| Formula | Space group | Theory | ε_2^inter(1.5 eV) |
|---|---|---|---|
| Rh2Ba2Si | C2/c | ML-DFT-r2SCAN | 18.6 |
| Hf2Y2N3 | C2/m | ML-DFT-r2SCAN | 15.3 |
| V4SbSe8 | F-43m | ML-DFT-r2SCAN | 8.4 |
| IrYMg3 | C2/m | ML-DFT-r2SCAN | 20.8 |